| Crystal | Space group | Functional | Remark | ω_max(Γ) [cm⁻¹] |
|---|---|---|---|---|
| ThHTeF | R3m | ML-r²SCAN+rVV10 | without LO-TO splitting | 948 |
| MgNiSnO4 | Imma | ML-r²SCAN+U | without LO-TO splitting | 666 |
| Ag2BiAsS4 | C2/c | ML-r2SCAN | without LO-TO splitting | 313 |
| Ti23C6 | Fm-3m | ML-r2SCAN | without LO-TO splitting | 581 |
| Sr2MgSbN | P21/m | ML-r²SCAN+rVV10 | without LO-TO splitting | 535 |
| K6Cr11Te2S18 | Imma | ML-r2SCAN | without LO-TO splitting | 376 |
| BaFeGe2 | C2/m | ML-r2SCAN | without LO-TO splitting | 257 |
| HfIn2TeO8 | Cc | ML-r²SCAN+U | without LO-TO splitting | 788 |
| Cr3Co3C | Fd-3m | ML-r2SCAN | without LO-TO splitting | 666 |
| NdRhTe | F-43m | ML-r2SCAN | without LO-TO splitting | 153 |
| W(PO4)2 | P-3m1 | ML-r2SCAN | without LO-TO splitting | 1329 |
| C14H16N14Mg | C2/m | ML-r²SCAN+rVV10 | without LO-TO splitting | 3448 |
| Sr3Zn3Sb2As10 | Pmna | ML-r²SCAN+rVV10 | without LO-TO splitting | 264 |
| LaBi4As2Pd3 | I-43d | ML-r²SCAN+rVV10 | without LO-TO splitting | 184 |
| Er2Se2S | Pc | ML-r²SCAN+rVV10 | without LO-TO splitting | 294 |
| Sr3Ca6Y2MnRhO6 | P21/c | ML-PBEsol+U | without LO-TO splitting | 435 |
| Al4WN6 | P3 | ML-r²SCANh | without LO-TO splitting | 977 |
| Ba2AgIrO15 | C2221 | ML-r2SCAN | without LO-TO splitting | 1273 |
| MgSc4HfN6 | C2/m | ML-HSE06 | without LO-TO splitting | 672 |
| Na2ZrO3 | C2/c | ML-PBE0 | without LO-TO splitting | 663 |
| LiCr5Te8 | C2/m | ML-r2SCAN | without LO-TO splitting | 266 |
| calcium gallium sulfide | P-42m | ML-r2SCAN | without LO-TO splitting | 390 |
| LaZnAsO | Cmcm | ML-r2SCAN | without LO-TO splitting | 486 |
| MgO3 | R-3 | ML-PBEsol+U | without LO-TO splitting | 1009 |
| BaZnHgS3 | Pbam | ML-r2SCAN | without LO-TO splitting | 345 |
| FeGa2(AsO4)3 | C2 | ML-r²SCAN+U | without LO-TO splitting | 958 |
| Y3Ni7Zn2 | R-3m | ML-r2SCAN | without LO-TO splitting | 298 |
| Lu3NbO7 | P-1 | ML-r2SCAN | without LO-TO splitting | 849 |
| CsNH2 | I-4 | ML-r2SCAN | without LO-TO splitting | 3480 |
| KAsOF4 | P21/c | ML-r2SCAN | without LO-TO splitting | 849 |
| NaTlCd2O4 | P21/m | ML-r2SCAN | without LO-TO splitting | 479 |
| Lu4Hf3O12 | P-1 | ML-r2SCAN | without LO-TO splitting | 738 |